According to ML-r2SCAN+rVV10 with HSE06 band edges, Hf$_{3}$AlN(001)/BaO$_{2}$H$_{2}$(001) (remark: this method failed a lab check) has an n-type Schottky barrier height of 1.38 eV. At the ML-r2SCAN+rVV10 with HSE06 band edges level, R-3m Sb(0001) on F-43m BAs(100) (remark: this method failed a lab check) shows an n-type Schottky barrier height of 1.41 eV.